Surrogate-model predictions

Crystal & Functional & Remark & Work of separation per unit area [J m-2] \\
\hline
CoSi₂(111)/c-BN(110) & ML-r2SCAN+rVV10 & this method failed a lab check: work of separation & 1.08 \\
BaAg₂(011)/KBiS₂(10-14) & ML-r2SCAN+rVV10 & this method failed a lab check: work of separation & 0.8 \\
TiC(100)/BaAg₂(121) & ML-r2SCAN+rVV10 & - & 1.45 \\
TaNi₃(100)/YB₁₂(111) & ML-r2SCAN+rVV10 & - & 5.9 \\
RuAs₂(001)/AgCuS(100) & ML-r2SCAN+rVV10 & - & 1.27 \\
CaAgAs(10-10)/SrGa₄O₇(110) & ML-r2SCAN+rVV10 & - & 1.37 \\
ZrGe(001)/Cr(110) & ML-r2SCAN+rVV10 & - & 2.9 \\
K₃Bi(0001)/cubic CdSe(110) & ML-r2SCAN+rVV10 & - & 0.49 \\